{"compound": "cubic cerium copper fluoride (CeCuF6)", "space_group": "No. 225", "method": "ML-r2SCAN+U", "hole mass [m0]": 1.90}
{"compound": "orthorhombic Cd-Zr-W compound Cd3Zr2W3", "space_group": "No. 71", "method": "ML-r2SCAN meta-GGA", "predicted Eg [eV]": 0.00}